Estimated by a model fitted to DFT

Task: estimate the ML-r2SCAN+rVV10 result for I4/mcm Hf2Si(001) on P4/nmm LaOCl(001) (remark: this method failed a lab check: work of separation).
Answer: work per unit area to separate the interface into two free surfaces 0.91 J/m^2

Task: estimate the ML-r2SCAN+rVV10 result for a LiTl (111) (Pm-3m)/GaGeTe (0001) (R-3m) stack (remark: this method failed a lab check: work of separation).
Answer: work per unit area to separate the interface into two free surfaces 0.49 J/m^2

Q: What does ML-r2SCAN+rVV10 give for a TiTe2 (0001) (P-3m1)/ZnS (110) (F-43m) stack (remark: this method failed a lab check: work of separation)?
A: The work per unit area to separate the interface into two free surfaces is 0.22 J/m^2.

Q: What does ML-r2SCAN+rVV10 give for an YSi2 (001) (I4_1/amd)/Ba2ZnN2 (001) (I4/mmm) stack (remark: this method failed a lab check: work of separation)?
A: The work per unit area to separate the interface into two free surfaces is 1.08 J/m^2.